{"formula": "sodium lithium zinc hydride NaLiZnH4", "sg": "P6_3", "xc": "ML-r2SCAN shifted to the HSE06 gap", "E_onset (direct absorption, α = 10/μm) [eV]": 5.88}
{"formula": "magnesium titanium oxide MgTi2O5", "sg": "Cmcm", "xc": "ML-r2SCAN shifted to the HSE06 gap", "E_onset (direct absorption, α = 10/μm) [eV]": 5.00}
{"formula": "thallium beryllium uranium sulfide Tl2Be2US6", "sg": "C2/m", "xc": "ML-r2SCAN+rVV10 shifted to the HSE06 gap", "E_onset (direct absorption, α = 10/μm) [eV]": 2.77}
{"formula": "thallium iridium fluoride Tl3IrF6", "sg": "C2/m", "xc": "ML-r2SCAN shifted to the HSE06 gap", "E_onset (direct absorption, α = 10/μm) [eV]": 4.85}
{"formula": "potassium praseodymium oxide KPrO2", "sg": "R-3m", "xc": "ML-r2SCAN+rVV10 shifted to the HSE06 gap", "E_onset (direct absorption, α = 10/μm) [eV]": 5.56}
{"formula": "B4InO11SbSi", "sg": "R-3", "xc": "ML-r2SCAN shifted to the HSE06 gap", "E_onset (direct absorption, α = 10/μm) [eV]": 4.90}
{"formula": "H9C7N2ClO3", "sg": "P21/c", "xc": "ML-r2SCAN+rVV10 shifted to the HSE06 gap", "E_onset (direct absorption, α = 10/μm) [eV]": 3.62}
{"formula": "AgInNpSe4", "sg": "Imma", "xc": "ML-r2SCAN shifted to the HSE06 gap", "E_onset (direct absorption, α = 10/μm) [eV]": 1.98}